Surrogate-model predictions.

With ML-r2SCAN+rVV10 with HSE06 band edges, we obtain for monolayer GaSe on Ta(100) (remark: this method failed a lab check) a Schottky barrier height for electrons of 1.78 eV. Calculations on monolayer PdSe2 on Al(100) with ML-r2SCAN+rVV10 with HSE06 band edges (remark: this method failed a lab check) yield a Schottky barrier height for electrons of 1.07 eV. With ML-r2SCAN+rVV10 with HSE06 band edges, we obtain for monolayer MoTe2 on Ti2CCl2 (remark: this method failed a lab check) a Schottky barrier height for electrons of 0.96 eV. Calculations on 1L-HfS$_{2}$ contacted by Rh (100) with ML-r2SCAN+rVV10 with HSE06 band edges (remark: this method failed a lab check) yield a Schottky barrier height for electrons of 0.60 eV. With ML-r2SCAN+rVV10 with HSE06 band edges, we obtain for 1L-SnO contacted by Au (110) (remark: this method failed a lab check) a Schottky barrier height for electrons of 1.60 eV. Calculations on 1L-MoSSe (S side down) contacted by Zr (0001) with ML-r2SCAN+rVV10 with HSE06 band edges (remark: this method failed a lab check) yield a Schottky barrier height for electrons of 0.74 eV. Calculations on 1L-BiOBr contacted by Y (10$\bar{1}$0) with ML-r2SCAN+rVV10 with HSE06 band edges (remark: this method failed a lab check) yield a Schottky barrier height for electrons of -0.59 eV. With ML-r2SCAN+rVV10 with HSE06 band edges, we obtain for 1L-BiOBr contacted by Tl (0001) (remark: this method failed a lab check) a Schottky barrier height for electrons of -0.52 eV. Calculations on 1L-ZrS$_{3}$ contacted by In (001) with ML-r2SCAN+rVV10 with HSE06 band edges (remark: this method failed a lab check) yield a Schottky barrier height for electrons of 0.07 eV. Calculations on monolayer α-In2Se3 (octahedral In down) on Cu(100) with ML-r2SCAN+rVV10 with HSE06 band edges (remark: this method failed a lab check) yield a Schottky barrier height for electrons of -0.44 eV. Calculations on 1L-SnSe contacted by NiAl (110) with ML-r2SCAN+rVV10 with HSE06 band edges (remark: this method failed a lab check) yield a Schottky barrier height for electrons of 0.80 eV. With ML-r2SCAN+rVV10 with HSE06 band edges, we obtain for monolayer BiOCl on MoSi2(110) (remark: this method failed a lab check) a Schottky barrier height for electrons of -0.45 eV.